We used a machine-learned model to estimate what the named method would give for every value below; these are not calculations or measurements. Some random noise has been added.

The bulk-to-interface transfer energy (dopant energy at the best interface site minus that in the semiconductor) that surrogate DFT-r2SCAN assigns to an interface between Hf2Si and Ge(100) containing a single tungsten interstitial (remark: an idealized interface) is -2.94 eV.
What does surrogate DFT-HSE06 give for the binding energy of the complex (neutral defects, positive = bound) of the tungsten-boron pair (WGe–BGe) in Ge? about 0.16 eV.
The short answer is that the surrogate DFT-HSE06 binding energy of the complex (neutral defects, energy released on pairing) for a Se–P defect pair (Se_Si–P_Ge) in zinc-blende GeSi (ordered alloy structure) is 0.9 eV.
For Pt(001) on Si2N2O(110) (sinoite structure) with 6.9 atoms of boron per square nanometre where the two meet (remark: not checked against measurements), the surrogate DFT-r2SCAN relaxed adhesion energy (work per area to split the interface, minimized over which surface keeps the impurity) is 1.78 J m-2.
If you need the capture energy (drop in energy on adding one neutral interstitial to the neutral cluster) for the H_i defect held at a vacancy with one Te on neighbouring lattice sites in diamond-cubic Ge (Fd-3m), surrogate DFT-HSE06 gives 2.29 eV.
Based on surrogate DFT-HSE06, the binding energy of the added interstitial for the complex formed when the copper interstitial joins the vacancy-dopant cluster As4V in silicon-I (remark: all defects neutral) is estimated at about 3.22 eV.
In the case of the O_Ge–F_Ge pair in zinc-blende Si0.5Ge0.5 (F-43m, #216, ordered alloy phase), the binding energy (positive if they attract) (between neutral defects) from surrogate DFT-HSE06 is 1.1 eV.
[surrogate DFT-HSE06] The complex binding energy (neutral defects, positive if bound) for the Cr$_\text{La}$-Pt$_\text{Al}$ associate in rhombohedral lanthanum aluminate (#167) is about 0.4 eV.
